Machine-learning estimates, not calculations

film of TmOI(001) on CaCd2As2(0001) by ML-estimated r2SCAN+rVV10 -> work of separation 0.3 J/m²
film of CuBr(100) on SrHfO3(010) by ML-estimated r2SCAN+rVV10 -> work of separation 0.9 J/m²
film of Ir3Si(001) on Hf5Te4(110) by ML-estimated r2SCAN+rVV10 -> work of separation 2.9 J/m²
film of MgPd(100) on CaCN2(01-12) by ML-estimated r2SCAN+rVV10 (remark: this method failed a lab check: work of separation) -> work of separation 0.8 J/m²
Cmcm ZrSi2(010) on Cmcm ZrSi(111) by ML-estimated r2SCAN+rVV10 -> work of separation 3 J/m²
Fm-3m CoSi2(110) on Fm-3m MnSe(100) by ML-estimated r2SCAN+rVV10 (remark: this method failed a lab check: work of separation) -> work of separation 1.3 J/m²
Ir(111) on top of HfGeO4(001) by ML-estimated r2SCAN+rVV10 (remark: this method failed a lab check: a work of adhesion's change between two substrates) -> work of separation 1.1 J/m²
film of hexagonal NbN(10-10) on CuSe2(101) by ML-estimated r2SCAN+rVV10 -> work of separation 0.5 J/m²